# Learned estimates of DFT results for real and hypothetical materials

Within ML-r2SCAN, tetragonal SrRu2Si2 (space group #139) is found to have an electrical resistivity at 300 K of 22.2 micro-ohm cm.